Machine-learning estimates, not calculations

ML-estimated HSE06 gives the As_Hf-Ta_Hf pair in monoclinic HfO2 (remark: shallow levels aren't counted) a -2/-3 level, VBM-referenced of 5.07 eV.